ML-r2SCAN+rVV10 gives gallium oxyhydroxide (GaO(OH)) (P6_3mc) (at 300 K) a lattice thermal conductivity in 100 nm grains of 11.1 W/(m K).

ML-r2SCAN+rVV10 gives Mg4Te3O (Pmn21) (at 300 K) a lattice thermal conductivity in 100 nm grains of 2.38 W/(m K).

ML-r²SCAN gives francium terbium oxide (FrTbO2) (Pnma) (at 300 K) a lattice thermal conductivity in 100 nm grains of 3.11 W/(m K).

ML-r²SCAN predicts that FeNi4Sb6O21 (C2) (at 300 K) has a lattice thermal conductivity in 100 nm grains of 5.9 W/(m K).